Machine-learning estimates, not calculations

estimated hybrid DFT (HSE06) gives Zr_Hf-As_O in monoclinic HfO2 in P21/c an association energy for neutral pair from neutral constituents (> 0 is attractive) of 0.08 eV.